Compound	Functional	Interface dipole potential [eV]
film of fcc Au(111) on tetragonal ZnGeP2(110)	ML-r2SCAN+rVV10	0.3